These notes report only estimates from a machine-learned model of what the named methods would give, not calculations or measurements. Some random noise has been added.

The binding energy (positive if they attract) (between neutral defects) obtained with ML-predicted HSE for the Te_Si–Bi_Si complex in silicon is 0.4 eV.
The ML-predicted HSE result for the binding energy (positive if they attract) (between neutral defects) of the Co_i–Zr_i center in m-hafnia is -0.1 eV.
ML-predicted HSE | a defect pair of a tungsten interstitial and a sulfur interstitial in rutile tin dioxide | binding energy Eb (positive means attraction) for neutral defects | 2.9 eV
Property: binding energy Eb for neutral defects (> 0 is attractive); system: the fluorine interstitial paired with fluorine at the arsenic position in cubic BAs; ML-predicted HSE value: 4.07 eV.
Method: ML-predicted HSE; property: binding energy (positive if they attract) (between neutral defects); structure: the lithium–phosphorus complex (Li(In)–P(O)) in InGaZnO4 (P2/m, No. 10, an ordered alloy); value: 3.0 eV.
The predicted energy of segregation (dopant at the optimal interface site minus dopant in the semiconductor) for carbon substituting for Si at the buried interface of Fe₃Si-covered SiGe(110) (remark: an idealized interface), using ML-predicted r²SCAN, is -0.8 eV.
